Within ML-r²SCAN+rVV10, C₂₈H₂₆N₄S₄ (#2) (remark: without LO-TO splitting) is found to have a top zone-centre optical mode of 3211 cm-1.

SnCl2 (Fm-3m) was studied in ML-r2SCAN (remark: without LO-TO splitting), where its top zone-centre optical mode equals 171 cm-1.

Within ML-r²SCAN+rVV10, Cu₂AuPS₄ (#121) (remark: without LO-TO splitting) is found to have a top zone-centre optical mode of 491 cm-1.

Within ML-r2SCAN, TlYbMo₂O₈ (#126) (remark: without LO-TO splitting) is found to have a top zone-centre optical mode of 950 cm-1.

NaAsS2 (P21/c) was studied in ML-r2SCAN (remark: without LO-TO splitting), where its top zone-centre optical mode equals 394 cm-1.

Within ML-r2SCAN, Au₂Sn₃ (#194) (remark: without LO-TO splitting) is found to have a top zone-centre optical mode of 151 cm-1.

CaPtAu₂O₄ (#10) was studied in ML-r2SCAN (remark: without LO-TO splitting), where its top zone-centre optical mode equals 652 cm-1.

Within ML-PBE0, RbScTi₂O₆ (#148) (remark: without LO-TO splitting) is found to have a top zone-centre optical mode of 747 cm-1.